1. tetragonal Sn3Ni8Ga2Zn3Sr4 in P4mm: ML-r²SCAN absorptive part of the interband relative permittivity at 5 eV 5.28
2. orthorhombic FeRhNb in Imma: ML-r²SCAN vF,rms 2.44 ×10⁵ m/s
3. CsScMo2O8 in P2/c, at 300 K: ML-r²SCAN median phonon group velocity (heat-carrying modes) 1.79 km s⁻¹
4. orthorhombic In5Hf3 in Cmmm: ML-r²SCAN average sound velocity 2.38 km s⁻¹
5. trigonal C14H15YVO2 in P-3m1: ML-r²SCAN r2SCAN Eg w/o SOC 1.79 eV
6. hexagonal InCuHo in P-62m: ML-r²SCAN ρ0λ product 20.3 ×10⁻¹⁶ Ω m²
7. monoclinic ScFeLa2S6 in P21/c: ML-r²SCAN d ln μ/d ln V of the magnetic moment μ 0.12
8. monoclinic B2O4F in Cc: ML-r2SCAN+U vibrational zero-point energy 117 meV/atom
9. cubic PbLiF3 in Pm-3m: ML-r2SCAN shifted to the HSE06 gap direct optical absorption onset E_onset at 1 μm⁻¹ 5.70 eV
10. trigonal Au7InBi4 in P-3m1: ML-r2SCAN+rVV10 volume-normalised absorption cross-section of a small spherical particle in water over 400–700 nm 12.1 μm²/μm³
11. Tm2MnBi2 in I4/mmm, neutral Tm vacancy: ML-r²SCAN (remark: 4f moments left out) change in net spin moment caused by a single vacancy 0.002 Bohr magnetons
12. Sr2Y2O5 in Cc: ML-r²SCAN electron effective mass along c 0.61 m_0